Machine-learning estimates (not calculations)

Q: What does ML-r2SCAN+U give for CuMo2O7(001) (P2/c)?
A: The E_surf is 0.24 J/m^2.

Task: estimate the ML-HSE06+SOC result for Zn0.625Mg0.375Se0.75Te0.25/Al0.4375Ga0.5625As0.4375Sb0.5625 on In0.3125Ga0.6875As(001) (remark: this method failed a lab check).
Answer: band offset VBM(Zn0.625Mg0.375Se0.75Te0.25) − VBM(Al0.4375Ga0.5625As0.4375Sb0.5625) -1.20 eV

Task: estimate the ML-r2SCAN and r2SCAN+rVV10 result for Sn2TeI2 (R-3m).
Answer: static εr 67

Task: estimate the ML-DFT-HSE06 result for the (301) surface of Ba24CeZr7O40 (P-4n2) (from the bulk band edges).
Answer: VBM depth below vacuum 4.08 eV